Approximate values from a learned model for materials that may not exist.

[ML-r²SCAN+rVV10] amorphous Al19.8Sc16.3Ta2.7O61.1 (remark: a learned potential made the glass): ΔE_f = -3.46 eV per atom
[ML-RPBE] Ta3AlN4 [Pm-3m], (110) surface: RPBE adsorption energy of S = -1.72 eV
[ML-r²SCAN with HSE06 band edges] ScAu/β-Ga2O3(-201) contact (remark: this method failed a lab check): electron injection barrier = -0.27 eV
[ML-r²SCAN with hybrid band edges] amorphous BaO on monolayer MoTe2 (remark: a learned potential made the glass; this method failed a lab check): electron tunneling barrier = 2.16 eV
[ML-r2SCAN] HfCuRbSe3 [Cmcm], (011) surface: specific surface energy = 0.38 J/m2
[ML-r2SCAN] Pt4Pd2Ga15TiCa2 [P2/m]: incompressibility = 104 GPa
[ML-r²SCAN with HSE06's shift] amorphous As30La5S65 (remark: a learned potential made the glass; this method failed a lab check): predicted Tauc optical gap = 2.19 eV
[an ML model of the study of a defect (r²SCAN, against HSE06's band edges, with one trapped carrier's self-interaction removed)] V3Gd4O4Se5 [R-3m], aluminum-on-selenium substitution (Al_Se) (remark: further charges may be stable): E_f(defect) at E_F = (E_V + E_C)/2 for the most favorable chemical potentials = 3.85 eV
[ML-r2SCAN] Rh2TiAl [R-3m], neutral vacant aluminum site (Va_Al), Al-rich limit: formation energy = 2.60 eV
[ML-r²SCAN+rVV10 with HSE06 band edges] PdCu3(100) (Pm-3m) contact on C(100) (Fd-3m) (remark: this method failed a lab check): electron injection barrier = 4.41 eV
[ML-r2SCAN] Cr8CoCu3Se16 [P-4m2]: resistivity ρ at 300 K = 85 μΩ cm
[ML-r²SCAN+rVV10] Ge8H8DyBO9 [P-1]: electron effective mass m* = 1.56 m_e